Estimates from a network trained on simulations for possibly hypothetical materials.

TiO2–Sc2O3–Al2O3 glass (84.4 mol% TiO2, 12.7 mol% Sc2O3, 2.9 mol% Al2O3); ML-r2SCAN+rVV10 (remark: a learned potential made the glass); density 3.90 g/cm³
Al2O3–Y2O3–SiO2 glass (60.9 mol% Al2O3, 20.9 mol% Y2O3, 18.2 mol% SiO2); ML-r2SCAN+rVV10 (remark: a learned potential made the glass); density 3.61 g/cm³
non-crystalline Nb60B23Au17; ML-DFT-r2SCAN (remark: a learned potential made the glass); density 9.85 g/cm³
amorphous Sn64As29Zr7 oxide; ML-r2SCAN+rVV10 (remark: a learned potential made the glass); density 5.78 g/cm³